Machine-learning estimates, not calculations

With ML-estimated HSE06, we obtain for the W_Hf-Hf_i complex in monoclinic HfO2 a binding energy with the Fermi level at mid-gap of 0.04 eV.